ML-r²SCAN with spin–orbit coupling predicts that B₃H₆LiO₇As in Imm2 has a conduction-band spin splitting of 0.0 meV.

ML-DFT-r2SCAN predicts that VRuRh3Ir in Amm2 has a Debye temp. of 477 K.